Estimates, from a fitted model

For each compound: ML-estimated hardness [GPa]; ML-estimated volume per atom [Å³]
Si3Sc0.94Y0.06 | 6.7, 16.1
Rb2CoTe2 | 1.05, 37
TaHfVGaYb | 5.3, 19.7
Ba0.11Sr0.89Pb3 | 0.90, 31
Pd3Te2 | 2.43, 19.8
AgTe2 | 1.41, 27
Br6Hg7Sn16 | 0.96, 29
FeRhSiV | 8.4, 12.3
HoRh3C | 4.23, 14.0
Ni0.92Cr0.08 | 1.57, 11.0
NiMoC2 | 15.4, 9.5
TbGa6 | 3.33, 19.1
InTiZr | 4.19, 21
Nb3Au0.38Rh0.62 | 6.9, 17.1
Na8TiP4 (space group Fd-3m, #227) | 2.60, 24
ZrTi2SnC2 | 4.79, 14.2